ML-r²SCAN predicts that LiRhSiO4 [Imma] has a mean lattice thermal conductivity with one isotope of each element at 300 K by the Boltzmann equation in r2SCAN of 38 W/(m K). ML-r²SCAN+rVV10 gives MnZrO4 [C2/m] (evaluated at temperature T = 300 K) an isotopically pure lattice thermal conductivity of 16.2 W/(m K). ML-r²SCAN gives Tm2O2S (thulium oxysulfide) [P-3m1] (evaluated at temperature T = 300 K) an isotopically pure lattice thermal conductivity of 16.9 W/(m K). ML-r²SCAN+rVV10 predicts that Cs2LiPSe4 [Fddd] (temperature: 300) has a mean lattice thermal conductivity with one isotope of each element at 300 K by the Boltzmann equation in r2SCAN of 0.42 W/(m K). ML-r²SCAN+rVV10 gives MgCdNi2Se4 [I-4] (temperature: 300) a mean lattice thermal conductivity with one isotope of each element at 300 K by the Boltzmann equation in r2SCAN of 4.3 W/(m K). ML-r²SCAN+rVV10 gives MgCd2Se3 [Cc] a mean lattice thermal conductivity with one isotope of each element at 300 K by the Boltzmann equation in r2SCAN of 3.9 W/(m K). ML-r²SCAN predicts that Rb2PdS2 [Immm] has a mean lattice thermal conductivity with one isotope of each element at 300 K by the Boltzmann equation in r2SCAN of 3.04 W/(m K). ML-r²SCAN predicts that MgZn2O3 [P312] (evaluated at temperature T = 300 K) has an isotopically pure lattice thermal conductivity of 22.9 W/(m K). ML-r²SCAN gives LiScO2 (lithium scandate) [Pna21] (evaluated at temperature T = 300 K) an isotopically pure lattice thermal conductivity of 10.5 W/(m K). ML-r²SCAN+rVV10 gives Cs2SeS [Imm2] (evaluated at temperature T = 300 K) an isotopically pure lattice thermal conductivity of 0.68 W/(m K). ML-r²SCAN+rVV10 gives K6ZnSe4 [P63mc] a mean lattice thermal conductivity with one isotope of each element at 300 K by the Boltzmann equation in r2SCAN of 0.89 W/(m K). ML-r²SCAN predicts that Y3Pa2ZnGaS12 [C2/c] (at 300 K) has an isotopically pure lattice thermal conductivity of 1.36 W/(m K). ML-r²SCAN gives SrCaB2O5 [Pbca] (evaluated at temperature T = 300 K) an isotopically pure lattice thermal conductivity of 2.18 W/(m K). ML-r²SCAN gives SrNb2O3(PO4)2 [R-3c] a mean lattice thermal conductivity with one isotope of each element at 300 K by the Boltzmann equation in r2SCAN of 1.69 W/(m K). ML-r²SCAN+U predicts that BaNi2(PO4)2 [R-3] (evaluated at temperature T = 300 K) has an isotopically pure lattice thermal conductivity of 4.8 W/(m K). ML-r²SCAN predicts that RbY(SO3)2 [Pnma] has a mean lattice thermal conductivity with one isotope of each element at 300 K by the Boltzmann equation in r2SCAN of 0.95 W/(m K).